Machine-learning estimates, not calculations

| Formula | Symmetry | Case | Method | Remark | Result |
|---|---|---|---|---|---|
| monoclinic O2Zr | #14 | F_O-Ga_O associate | ML-predicted HSE06 | shallow levels aren't counted | transition level above valence band (+2/+1) 2.69 eV |
| monoclinic HfO2 | - | Sn_Hf-H_i associate | ML-HSE06 | shallow levels aren't counted | transition level above valence band (+1/-1) 3.9 eV |
| 2H-S2W | #194 | V_W-Ni_i associate | surrogate HSE06 | shallow levels aren't counted | transition level above valence band (0/-1) 0.52 eV |
| zinc-blende CSi | - | C_Si-Ni_i associate | ML-predicted HSE06 | shallow levels aren't counted | transition level above valence band (+2/+1) 0.04 eV |